Crystal; Symmetry; System; Theory; Ionization energy [eV]
CaCr2O4; Pmma; (100) surface, from the bulk band edges; ML-r2SCAN; 3.5